formula & functional & specific mass [g/cm³] \\
\hline
non-crystalline GaGeSeS (atomic ratio Ga:Ge:Se:S = 9:26:34:31) & an ML model of a learned potential & 3.6 \\
non-crystalline Si30.3Sr4.5O65.2 & an ML model of a learned potential & 2.5 \\
amorphous As74Ta26 oxynitride with 40% N & an ML model of a learned potential & 5.2 \\
non-crystalline Si21.6La12Ti1.8O64.7 & an ML model of a learned potential & 3.8 \\
non-crystalline AsTeSe (atomic ratio As:Te:Se = 15:43:42) & an ML model of a learned potential & 5.0 \\
non-crystalline GeSbTeSe (atomic ratio Ge:Sb:Te:Se = 26:27:22:25) & an ML model of a learned potential & 5.4 \\
non-crystalline Al24.1Mg12.4Si5O58.5 & an ML model of a learned potential & 2.8 \\
amorphous Ge13As8Te79 & an ML model of a learned potential & 5.5 \\
amorphous Sb oxynitride with 5% N & an ML model of a learned potential & 4.7 \\
non-crystalline Te27.3Y6.6Al5.1O39.1N22 & an ML model of a learned potential & 4.8 \\
non-crystalline Si17.3Ta12.6Y1.6O68.5 & an ML model of a learned potential & 4.3 \\
non-crystalline Ta12.8Si11.7Sc8.8La3.3O43.8N19.7 & an ML model of a learned potential & 5.5 \\
non-crystalline AsSbTe (atomic ratio As:Sb:Te = 51:6:43) & an ML model of a learned potential & 5.4 \\
non-crystalline GaSbS (atomic ratio Ga:Sb:S = 11:25:64) & an ML model of a learned potential & 3.7 \\
amorphous Si12Se88 & an ML model of a learned potential & 3.7 \\
non-crystalline Si22.2Sr16.7O61.1 & an ML model of a learned potential & 3.4 \\
amorphous Sb49La41Sc10 oxide & an ML model of a learned potential & 5.2 \\
non-crystalline Si28.5Y7.6O55N8.9 & an ML model of a learned potential & 3.0 \\
amorphous Ge75Sr25 oxide & an ML model of a learned potential & 3.8 \\
non-crystalline Si27.8Sc5.3Al5O43.3N18.6 & an ML model of a learned potential & 2.7 \\
non-crystalline GeSiTeSe (atomic ratio Ge:Si:Te:Se = 10:9:71:10) & an ML model of a learned potential & 5.0 \\
non-crystalline GaSiTeSe (atomic ratio Ga:Si:Te:Se = 7:16:41:36) & an ML model of a learned potential & 4.4 \\
non-crystalline AsSbTeSe (atomic ratio As:Sb:Te:Se = 37:7:35:21) & an ML model of a learned potential & 5.1 \\
amorphous Si55Al28Mg17 oxide & an ML model of a learned potential & 2.5 \\
amorphous Ga38Si15S38Se9 & an ML model of a learned potential & 3.4 \\
non-crystalline Ga34.4Sr7O58.6 & an ML model of a learned potential & 4.2 \\
amorphous Al48Si45Ti7 oxide & an ML model of a learned potential & 2.5 \\
non-crystalline Si22Ta7.8Al5.7O49N15.5 & an ML model of a learned potential & 3.8 \\
non-crystalline SiTeSe (atomic ratio Si:Te:Se = 11:53:36) & an ML model of a learned potential & 4.7 \\
amorphous Si53Al40La7 oxynitride with 10% N & an ML model of a learned potential & 2.9 \\
non-crystalline Si18Ta12.9Mg5.9O41.8N21.5 & an ML model of a learned potential & 4.9 \\
non-crystalline GaGeSiSe (atomic ratio Ga:Ge:Si:Se = 9:24:6:61) & an ML model of a learned potential & 4.2 \\